Surrogate-model predictions

α-Al2O3, Li-on-Al substitution and a single Si atom replacing Al on neighbouring sites / ML-HSE06 / complex binding energy with E_F at mid-gap 1.14 eV
ZnTe (space group F-43m), F on Te's site next to interstitial H / ML-HSE06 / binding energy (positive if they attract) (F_Te(+1) + H_i(+1) → F_Te–H_i(+2)) 0.49 eV
2H-MoS2 (space group P63/mmc), Ca_Mo-In_Mo complex / estimated HSE06 / binding energy (positive if they attract) (Ca_Mo(0) + In_Mo(-1) → Ca_Mo–In_Mo(-1)) 0.69 eV
alpha-SnO (space group P4/nmm), vanadium interstitial defect next to a lithium interstitial defect / estimated HSE / E$_{bind}$ ($\mathrm{Li_{i}}^{•}$ + $\mathrm{vanadium_{i}}^{•••}$ -> ($\mathrm{Li_{i}}$–$\mathrm{vanadium_{i}}$)$^{••••}$, energy released on pairing) -0.43 eV
tetragonal SrTiO3, 1NN complex of the Fe_Ti substitutional defect with the Ag_Sr substitutional defect / surrogate HSE06 / charge-conserving binding energy for Ag_Sr(0) + Fe_Ti(+1) → Ag_Sr–Fe_Ti(+1) 0.19 eV
α-quartz SiO2, C_O-N_i pair / estimated HSE06 / binding energy (positive if they attract) (C_O(0) + N_i(+1) → C_O–N_i(+1)) 4.45 eV
4H-SiC, Al on the Si sublattice and N occupying one C site side by side / estimated HSE06 / binding energy (positive if they attract) (Fermi level at mid-gap) 0.96 eV
β-Ga2O3, nearest-neighbour pair of substitutional Ag on the Ga site and Hf substituting for Ga / ML-HSE06 / binding energy, neutral complex from neutral partners 3.24 eV
Si-I, Fe_i-Si_i complex / ML-estimated HSE06 / binding energy with pair and constituents neutral 1.55 eV
zinc-blende ZnS, one Ag atom in place of a host Zn atom and Hf at a site normally held by Zn on neighbouring sites / estimated HSE06 / neutral-state association energy 2.57 eV
wurtzite AlN (space group P63mc), substitutional Y on the Al site adjacent to P at a site normally held by Al / estimated HSE06 / binding energy of the -2 complex 0.73 eV
zinc-blende CdTe, O in place of one Te atom paired with an Y atom occupying a Cd site / ML-HSE06 / equilibrium binding energy at the valence band's top 0.37 eV
cubic BN, complex of a single S atom replacing N and Sr on the B sublattice at nearest-neighbour separation / surrogate HSE06 / fixed-charge binding energy for S_N(+1) + Sr_B(0) → S_N–Sr_B(+1) 0.53 eV
monoclinic HfO2 (space group P21/c), Lu on Hf's site next to interstitial Cr / ML-predicted HSE06 / pair binding energy for a Fermi level at mid-gap 0.63 eV
Hf0.5Zr0.5O2 in hafnia's polar orthorhombic form, with Hf and Zr in alternate (001) planes, Mg on Zr's site next to Ti on Hf's site / ML-estimated HSE06 / binding energy (positive if they attract) (Mg_Zr(-2) + Ti_Hf(-1) → Mg_Zr–Ti_Hf(-3)) -0.21 eV
anatase TiO2, V_O-Na_i complex / surrogate HSE06 / binding energy for E_F pinned at the conduction band's bottom -0.14 eV
monoclinic ZrO2 (space group P21/c), nearest-neighbor pair of N in place of one O atom and Ba in place of one Zr atom / surrogate HSE06 / binding energy (attraction positive) for Ba_Zr(-2) + N_O(-1) → Ba_Zr–N_O(-3) -0.72 eV
zinc-blende GaAs (space group F-43m), Al on Ga's site next to La on Ga's site / ML-estimated HSE06 / association energy for Al_Ga(0) + La_Ga(0) → Al_Ga–La_Ga(0) 0.05 eV
In0.5Ga0.5As, with In and Ga in alternate (001) planes (the real alloy is mostly random), Hf at a Ga site next to a H_i interstitial / estimated HSE06 / binding energy associated with Hf_Ga(+1) + H_i(+1) + 2 e⁻ → Hf_Ga–H_i(0) 0.1 eV
bixbyite In2O3, substitutional B on the In site and the Al-on-In substitution on neighbouring sites / ML-HSE06 / binding energy (positive if they attract) (Fermi level at the conduction band's bottom) 0.02 eV
HfSiO4 (space group I41/amd), Si_O-Sn_Hf pair / estimated HSE06 / reaction energy gain for Si_O(-2) + Sn_Hf(0) → Si_O–Sn_Hf(-2) 1.69 eV
wurtzite BeO (space group P63mc), substitutional Ta on the Be sublattice beside substitutional F on the O sublattice / ML-predicted HSE06 / binding energy of the +2 complex -0.35 eV
zinc-blende InP, Si substituting for P with Zn at a site normally held by In as its nearest neighbour / ML-HSE06 / binding energy at E_F = mid-gap -0.39 eV
zinc-blende BAs, complex of an Y atom occupying a B site and an Y_B substitution / ML-HSE06 / binding energy (positive if they attract) (between neutral defects) -0.03 eV